Rough figures, taken from calculations and perturbed at random.

Approximate r2SCAN puts the valence band offset (Si0.75Ge0.25 less Si) for the heterojunction formed by Si$_{0.75}$Ge$_{0.25}$ on (110)-oriented Si (remark: the alloy is an ordered stand-in) at about 0.3 eV.
Question: For the Al$_{0.25}$Ga$_{0.75}$N/GaN(0001) interface, what is the valence band offset (Al0.25Ga0.75N less GaN) in approximate HSE06? Answer: about -0.2 eV.
The value we adopt for the approximate HSE06 valence band offset (Si0.5Ge0.5 less Si) of the heterojunction formed by Si$_{0.5}$Ge$_{0.5}$ on (110)-oriented Si (remark: the alloy is an ordered stand-in) is 0.63 eV.
Density functional theory with approximate r2SCAN puts the valence band offset (Si0.75Ge0.25 less Si) for the heterojunction formed by Si$_{0.75}$Ge$_{0.25}$ on (001)-oriented Si (remark: the alloy is an ordered stand-in) at -0.03 eV.
The valence band offset (GaAs less Ge) for the heterojunction formed by GaAs on (001)-oriented Ge, according to approximate HSE06, is -0.91 eV.
Going by approximate HSE06, the valence band offset (In0.25Ga0.75N less GaN) for the interface of In0.25Ga0.75N on GaN(0001) should be about 0.29 eV.
The approximate r2SCAN number for the valence band offset (In0.5Al0.5As less In0.5Ga0.5As) of the In$_{0.5}$Al$_{0.5}$As/In$_{0.5}$Ga$_{0.5}$As(001) interface is about -0.18 eV.
